Estimates, from a fitted model

# ML-estimated bandgap [eV]; ML-estimated linear thermal expansion coefficient [10⁻⁶ K⁻¹]; ML-estimated melting point [kelvin]
K2La2Sb1.2V0.8S9: 1.78, 19, 1097
Re₂BiO₉: 3.08, 17, 840
Cs₂TeBr₄Cl₂: 2.32, 41, 920
Cd₄GeS₆Co₀.₀₀₂Ti₀.₀₀₃: 2.51, 8.0, 1310
Li₂CsTeS₆: 2.23, 26, 714
ZnBe₂Sr₂Te₅: 2.08, 17, 1355
MnH₂: 2.95, 19, 1032
Cr₂O₃P₂ (I4̄c2, no. 120): 1.17, 7.9, 1526